Estimates for ideal, clean interfaces

{"compound": "L21 Co2MnSn(100)/tetragonal MnIr(110) interface", "method": "estimated r²SCAN+rVV10", "work of separation W_sep [J/m²]": 4.3}
{"compound": "P42/mnm RuO2(110) on P63/mmc GaS(0001)", "method": "estimated r²SCAN+rVV10", "remark": "this method failed a lab check: work of separation", "work of separation W_sep [J/m²]": 0.36}
{"compound": "cubic GaAs(110)/monoclinic ZnWO4(110) interface", "method": "estimated r²SCAN+rVV10", "work of separation W_sep [J/m²]": 0.71}
{"compound": "tetragonal BaZrN2(001)/cubic Ge(100) interface", "method": "estimated r²SCAN+rVV10", "work of separation W_sep [J/m²]": 1.79}
{"compound": "P4/mmm NbIr(101) on P41212 SiO2(101)", "method": "estimated r²SCAN+rVV10", "remark": "this method failed a lab check: work of separation", "work of separation W_sep [J/m²]": 2.92}
{"compound": "Fm-3m Co2MnSi(211) on Fm-3m Ca(100)", "method": "estimated r²SCAN+rVV10", "work of separation W_sep [J/m²]": 2.47}
{"compound": "tetragonal BaNb4O6(100)/cubic Pd3Sn(100) interface", "method": "estimated r²SCAN+rVV10", "work of separation W_sep [J/m²]": 3.36}
{"compound": "tetragonal FePt(101)/D03 Fe3Si(100) interface", "method": "estimated r²SCAN+rVV10", "work of separation W_sep [J/m²]": 4.39}